Surrogate-model predictions

formula & space group & case & theory & result \\
\hline
4H-SiC & - & Fe at a C site beside Be substituting for Si & ML-predicted HSE06 & binding energy evaluated at the valence band's top 3.08 eV \\
B1 MgO & - & substitutional As on the Mg sublattice next to a Ga_Mg substitution & estimated HSE06 & charge-conserving binding energy for As_Mg(+2) + Ga_Mg(+1) → As_Mg–Ga_Mg(+3) -0.54 eV \\
wurtzite AlN & P63mc & In at an Al site paired with a N vacancy & estimated HSE06 & neutral-state association energy 1.17 eV \\
monoclinic HfO2 & - & Ni interstitial as a nearest neighbour of an empty Hf lattice site & ML-HSE06 & binding energy of the -1 complex 4.67 eV \\
bixbyite In2O3 & - & nearest-neighbour pair of one H atom in an interstitial position and Ba occupying one In site & ML-predicted HSE06 & binding energy (positive if they attract) (between neutral defects) 2.59 eV \\
wurtzite GaN & P63mc & Be_i defect in the first coordination shell of O at an interstitial site & ML-HSE06 & energy lowering upon pairing, Be_i(+2) + O_i(-2) → Be_i–O_i(0) 2.81 eV \\
α-Al2O3 & R-3c & N at a site normally held by O directly beside F at an interstitial site & ML-estimated HSE06 & binding energy for N_O(0) + F_i(0) → N_O–F_i(0) 1.53 eV \\
Si-I & - & extra Na atom between lattice sites adjacent to As occupying one Si site & surrogate HSE06 & binding energy, neutral complex from neutral partners 0.09 eV \\
monoclinic ZrO2 & - & substitutional niobium on the zirconium sublattice paired with tungsten replacing a zirconium atom & ML-estimated HSE06 & binding energy for all-neutral constituents 0.09 eV \\
tungstenite (WS2) & P63/mmc & Na_W-Si_W complex & ML-estimated HSE06 & complex binding energy with E_F at the valence band's top 1.25 eV \\
cubic Sc2O3 & Ia-3 & complex of manganese substituting for scandium and interstitial oxygen & estimated HSE06 & binding energy of the -1 complex 1.1 eV \\
zinc-blende GaAs & F-43m & Lu replacing a Ga atom next to the As vacancy & ML-estimated HSE06 & binding energy (positive if they attract) (between neutral defects) 0.9 eV \\
β-Ga2O3 & - & nearest-neighbour configuration of the Na-on-Ga substitution and the I-on-O substitution & ML-HSE06 & binding energy, neutral complex from neutral partners 4.77 eV \\
α-quartz SiO2 & - & complex of Ge occupying one Si site and one Se atom in place of a host O atom at nearest-neighbour separation & surrogate HSE06 & binding energy at E_F = the valence band's top 0.99 eV \\
α-Ge & - & P on Ge's site next to Te on Ge's site & estimated HSE06 & charge-neutral pair binding energy 0.33 eV \\
wurtzite ZnO & P63mc & Al on Zn's site next to Mn on Zn's site & ML-HSE06 & stabilization energy of the pair in Al_Zn(+1) + Mn_Zn(+1) → Al_Zn–Mn_Zn(+2) -0.42 eV \\